Rough figures, taken from calculations and perturbed at random

Compound & System & Theory & Binding energy (positive if they attract) (Fermi level at mid-gap) [eV] \\
\hline
wurtzite GaN & Mg on Ga's site next to Sn on Ga's site & approximate HSE06 & 0.68 \\